Estimated by a model fitted to DFT

{"compound": "Pnma PdGe(101) on P63/mmc PdTe(10-10)", "method": "estimated r2SCAN+rVV10", "interfacial work of separation [J m⁻²]": 1.34}
{"compound": "orthorhombic NiSi(011)/olivine-type Ca2GeO4(100) stack", "method": "estimated r2SCAN+rVV10", "remark": "this method failed a lab check: work of separation", "interfacial work of separation [J m⁻²]": 1.37}
{"compound": "β′-NbRu(110)/tetragonal ZnF2(100) stack", "method": "estimated r2SCAN+rVV10", "remark": "this method failed a lab check: work of separation", "interfacial work of separation [J m⁻²]": 1.88}
{"compound": "palmierite-type Sr3V2O8(0001)/cubic Ge(100) stack", "method": "estimated r2SCAN+rVV10", "interfacial work of separation [J m⁻²]": 0.56}
{"compound": "cubic FeNi3(111)/SnSe(010) [Cmcm] stack", "method": "estimated r2SCAN+rVV10", "remark": "this method failed a lab check: work of separation", "interfacial work of separation [J m⁻²]": 1.62}
{"compound": "Im-3m Ir3Ge7(100) on P4/mmm CoPt(001)", "method": "estimated r2SCAN+rVV10", "interfacial work of separation [J m⁻²]": 3.69}
{"compound": "cubic YIr2(110)/cubic Cu3VS4(110) stack", "method": "estimated r2SCAN+rVV10", "remark": "this method failed a lab check: work of separation", "interfacial work of separation [J m⁻²]": 2.57}
{"compound": "fluorite-type PtIn2(110)/hexagonal AlB2(10-11) stack", "method": "estimated r2SCAN+rVV10", "interfacial work of separation [J m⁻²]": 1.78}
{"compound": "P63/mmc Ti2GaN(0001) on P42/mnm MoO2(001)", "method": "estimated r2SCAN+rVV10", "interfacial work of separation [J m⁻²]": 3.92}
{"compound": "cubic NiMnSb(110)/trigonal GaAsO4(01-12) stack", "method": "estimated r2SCAN+rVV10", "remark": "this method failed a lab check: work of separation", "interfacial work of separation [J m⁻²]": 1.36}
{"compound": "orthorhombic BaPd(010)/cubic DyH2(111) stack", "method": "estimated r2SCAN+rVV10", "interfacial work of separation [J m⁻²]": 0.79}
{"compound": "cubic Ca(100)/rhombohedral NaInS2(10-14) stack", "method": "estimated r2SCAN+rVV10", "remark": "this method failed a lab check: work of separation", "interfacial work of separation [J m⁻²]": 2.34}
{"compound": "tetragonal ZrO2(001)/rhombohedral LaAlO3(01-12) stack", "method": "estimated r2SCAN+rVV10", "interfacial work of separation [J m⁻²]": 1.38}
{"compound": "hexagonal NbSi2(0001)/L12 CuAu3(111) stack", "method": "estimated r2SCAN+rVV10", "interfacial work of separation [J m⁻²]": 2.95}
{"compound": "monoclinic NbSb2(001)/c-BN(110) stack", "method": "estimated r2SCAN+rVV10", "remark": "this method failed a lab check: work of separation", "interfacial work of separation [J m⁻²]": 1.87}
{"compound": "hexagonal PtSb(10-11)/orthorhombic CrB(010) stack", "method": "estimated r2SCAN+rVV10", "interfacial work of separation [J m⁻²]": 3.18}
{"compound": "Cu3Au-type PaIr3(111)/hexagonal BN(0001) stack", "method": "estimated r2SCAN+rVV10", "remark": "this method failed a lab check: work of separation", "interfacial work of separation [J m⁻²]": 0.55}
{"compound": "Fm-3m VN(100) on Fm-3m SrSe(100)", "method": "estimated r2SCAN+rVV10", "remark": "this method failed a lab check: work of separation", "interfacial work of separation [J m⁻²]": 0.63}
{"compound": "LiF(001) covered by Tl(0001)", "method": "estimated r2SCAN+rVV10", "remark": "this method failed a lab check: a work of adhesion's change between two substrates", "interfacial work of separation [J m⁻²]": 0.29}
{"compound": "orthorhombic SrN6(011)/β-SiB3(010) stack", "method": "estimated r2SCAN+rVV10", "interfacial work of separation [J m⁻²]": 1.46}
{"compound": "hexagonal WC(10-11)/TaN(11-20) [P-6m2] stack", "method": "estimated r2SCAN+rVV10", "interfacial work of separation [J m⁻²]": 4.46}
{"compound": "hexagonal WSe2(0001)/pyrite-type PtAs2(110) stack", "method": "estimated r2SCAN+rVV10", "interfacial work of separation [J m⁻²]": 0.34}
{"compound": "delafossite PtCoO2(11-20)/orthorhombic Pt2Ge3(100) stack", "method": "estimated r2SCAN+rVV10", "interfacial work of separation [J m⁻²]": 2.57}
{"compound": "hexagonal WN(10-10)/tetragonal BaTiO3(100) stack", "method": "estimated r2SCAN+rVV10", "remark": "this method failed a lab check: work of separation", "interfacial work of separation [J m⁻²]": 1.51}